Estimates, from a fitted model

The ML-estimated bandgap of InAs0.67Sb0.33 has a value of 0.29 electron volts.

The ML-estimated bandgap of Li2SiGa2S6 (Cc, No. 9) has a value of 4.12 electron volts.

The ML-estimated bandgap of Hg4As2Cl3 has a value of 1.67 electron volts.

The ML-estimated bandgap of KFeGeTe3O13 has a value of 2.85 electron volts.